Learned estimates of DFT results for possibly hypothetical materials.

With ML-r²SCAN, we obtain for ordered MgS0.5Se0.5 (space group Cmc21, no. 36) (at 300 K) a phononic part of the thermal conductivity of 12.0 W/m-K. Calculations on Ti3BrCl7 (space group C2/m, no. 12) with ML-r²SCAN+U+rVV10 shifted to the HSE06 gap yield a direct-transition absorption onset at α = 1 × 10⁴ cm⁻¹ of 1.57 eV. With ML-r²SCAN, we obtain for SmB3O6 (space group C2/c, no. 15) (at 300 K) a lattice thermal conductivity along [001] of 5.1 W/m-K. Calculations on SrAl4O7 (space group C2/c, no. 15) with ML-r²SCAN yield a position of the strongest infrared absorption band of 756 1/cm.